Calculated results with some random noise added

According to approximate HSE06, a complex of a Nb_Hf substitution and an O_i interstitial in monoclinic HfO2 (remark: the host may rearrange around Nb_Hf–O_i(-3)) has a binding energy (attraction positive) for Nb_Hf(-1) + O_i(-2) → Nb_Hf–O_i(-3) of -0.25 eV.
At the approximate HSE06 level, Sn occupying one C site in the first coordination shell of a vacant C site in diamond (C) shows a defect-pair binding energy for Sn_C(0) + v_C(+1) → Sn_C–v_C(+1) of 9.91 eV.
According to approximate HSE06, substitutional P on the Si site next to Bi substituting for Si in silicon has a binding energy at E_F = the valence band's top of -0.78 eV.
According to approximate HSE06, a single Mg atom replacing Si in the first coordination shell of Mg on the Si sublattice in 4H-SiC in P63mc (remark: Mg_Si–Mg_Si can rearrange into a lower defect) has an association energy for Mg_Si(0) + Mg_Si(+1) → Mg_Si–Mg_Si(+1) of 0.04 eV.
At the approximate HSE06 level, a nearest-neighbor pair of Zn at a Ga site and Al replacing a Ga atom in beta-Ga2O3 in C2/m shows a defect-pair binding energy for Al_Ga(0) + Zn_Ga(+1) → Al_Ga–Zn_Ga(+1) of -0.06 eV.
At the approximate HSE06 level, the Al_Hf-Si_Hf pair in HfZrO4 in Pc (an ordered alloy) (remark: some electrons of Al_Hf–Si_Hf(-3) may be the host's own; some electrons of Si_Hf(-2) may be the host's own) shows a binding energy of the pair in charge state -3 of 0.28 eV.
According to approximate HSE06, F on O's site next to Sr on La's site in hexagonal La2O3 in P-3m1 has an energy released by the reaction F_O(-1) + Sr_La(-1) → F_O–Sr_La(-2) of 0.2 eV.
According to approximate HSE06, an extra H atom between lattice sites paired with F at an interstitial site at nearest-neighbour distance in quartz (SiO2) in P3221 (remark: F_i can rearrange into a lower defect) has an association energy for F_i(0) + H_i(+1) → F_i–H_i(+1) of 0.5 eV.
At the approximate HSE06 level, magnesium substituting for titanium beside a Mg_Ti substitution in anatase TiO2 (remark: the host may rearrange around Mg_Ti–Mg_Ti(0)) shows a neutral complex dissociation energy of 1.11 eV.
At the approximate HSE06 level, the Ca-on-Ga substitution in the first coordination shell of a single Ga vacancy in wurtzite GaN in P63mc (remark: the host may rearrange around Ca_Ga–v_Ga(-1); Ca_Ga–v_Ga can rearrange into a lower defect) shows a reaction energy gain for Ca_Ga(-1) + v_Ga(0) → Ca_Ga–v_Ga(-1) of 1.11 eV.
According to approximate HSE06, Zn on Ga's site next to a vacancy of P in zinc-blende GaP (remark: v_P can rearrange into a lower defect) has a complex binding energy, Zn_Ga(-1) + v_P(-1) → Zn_Ga–v_P(-2) of -0.55 eV.
At the approximate HSE06 level, the nearest-neighbour pair of one Si atom in place of a host Ge atom and the O_i defect in germanium shows a binding energy (positive if they attract) (between neutral defects) of 0.5 eV.
According to approximate HSE06, a P_Ge substitution next to an extra, interstitial oxygen atom in zinc-blende SiGe in F-43m (an ordered alloy) has a binding energy (positive if they attract) (P_Ge(+1) + O_i(0) + 2 e⁻ → P_Ge–O_i(-1)) of 0.5 eV.
According to approximate HSE06, the B_Al-C_N pair in wurtzite AlN in P63mc (remark: B_Al–C_N(+3) has rearranged away from the named sites) has a binding energy of the complex formed via B_Al(+1) + C_N(+1) + h⁺ → B_Al–C_N(+3) of 2.97 eV.
At the approximate HSE06 level, Se substituting for As beside a S_As substitution in zinc-blende GaAs shows a stabilization energy of the pair in S_As(+1) + Se_As(+1) → S_As–Se_As(+2) of -0.15 eV.
According to approximate HSE06, a vacant O site immediately neighbouring interstitial H in monoclinic ZrO2 in P21/c has a pair binding energy at total charge -1 of 0.86 eV.